Please note that all values here are machine-learned estimates of the indicated method's results, not actual calculations or measurements. Some random noise has been added.

Using ML-r²SCAN, we find that the solute segregation energy (energy with the dopant at its preferred interface site less that with it in the semiconductor) for one Ga atom in place of a host Si atom at the junction of Yb and SiGe (100) (remark: an idealized interface) is about -0.8 eV.
What does ML-r2SCAN+rVV10 give for the impurity-modified work of separation of B-terminated TiB2 (0001) (aluminium diboride structure) covered first with Mn at a dose of 5.4e14 cm^-2 and then with Ir (111) (remark: this method has passed no lab check, and failed one on pairs that react)? 4.2 J m⁻².
Based on ML-HSE, the binding energy (positive if they attract) (between neutral defects) for the Br-Si pair (Br_O–Si_O) in HfO2 (Pca2_1) is estimated at about 2.08 eV.
Note on the F interstitial neighboring the Zr interstitial in zincblende Si0.5Ge0.5 (long-range-ordered alloy): pairing energy (positive means attraction) for neutral pair from neutral constituents with ML-HSE is 1.4 eV.
The ML-HSE data give the binding energy for neutral defects (positive if bound) for a defect pair of a silicon monovacancy and copper at the nitrogen position in disilicon dinitride oxide (No. 36) as 7.5 eV.
In the case of the Sr_{Si}–Zr_{i} complex in silicon-I, the binding energy (positive if they attract) (between neutral defects) from ML-HSE is about 2.7 eV.
Modelling a vacancy whose nearest neighbours include one Te in diamond-cubic germanium after capturing interstitial Mn with ML-HSE, one finds that the sequential binding energy (energy with which the preformed neutral cluster holds one further neutral interstitial) is 3.3 eV.
System: the Vac(N)–Sb(Al) complex in 2H-aluminum nitride; functional: ML-HSE; binding energy (> 0 is attractive) for neutral pair from neutral constituents: about 2.70 eV.
Entry for the TiAl (101)-on-ZrO2-terminated BaZrO3 (001) (cubic perovskite structure) interface carrying 13.1 Cr atoms per square nanometre (remark: this method failed a lab check: a work of adhesion's change between two substrates): ML-r2SCAN+rVV10 relaxed separation work (lower of the values for leaving the impurity on the film or on the substrate) = 2.2 J m⁻².
Going by ML-r²SCAN, the interface segregation energy (lowest-energy interface site minus semiconductor bulk site) for the VSi2/Si (110) heterointerface hosting the Be_Si substitutional defect (remark: an idealized interface) should be -2.1 eV.
In the ML-HSE description of Cu at the Ge position paired with Nb in an interstitial position in zinc-blende Si0.5Ge0.5 (chemically ordered alloy), the binding energy (positive if they attract) (between neutral defects) is 2.0 eV.
For Al on Ge's site next to H on Si's site in zinc-blende SiGe (F-43m, an ordered alloy), ML-HSE gives the binding energy of the complex (positive means attraction) for neutral pair from neutral constituents as 1.07 eV.
Property: binding energy of the added interstitial; system: the defect in α-germanium made by adding Hf at an interstitial site to a vacancy decorated with four Be on adjacent substitutional sites (remark: all defects neutral); ML-HSE value: 1.2 eV.
With ML-r²SCAN, the interfacial work of separation (both surfaces relaxed, impurity retained by the one that binds it more strongly) for Cu (111)/WSi2 (001) (molybdenum disilicide structure) with 12.2 atoms/nm² of C between film and substrate (remark: not checked against measurements) is 1.0 J m⁻².
The ML-r²SCAN prediction for the segregation energy (energy change on moving the dopant from inside the semiconductor to its most stable interface site) of a single Au interstitial at the interface that Si (110) forms with Ta5B6 (remark: an idealized interface) is about -2.6 eV.
